Estimates, from a fitted model

For each compound: ML-estimated C_11 [GPa]; ML-estimated volume per atom [Å³]
I14S2Sn9 | 28.4 35.9
Mn0.8Fe0.2 | 161 12.32
YbCu0.8In3.2Ni | 125 20.1
F2 | 6.3 15.15
B2CFe2Lu | 318 10.57
Rb0.9Cs0.1 | 3.63 92.4
titanium orthosilicate | 338 10.76
MnFe0.5Ni0.5O3 | 297 9.88
V0.52W0.48 | 359 14.72
dysprosium ruthenate | 331 11.89
LuO3Y | 273 13.97
PbSe1.8499S0.1181 | 67 26.7
CoCuPr | 114 18.23
Zr(WS4)2 | 54 25.7
EuBr3 | 41.7 30.1
H2O2Sr | 87 11.96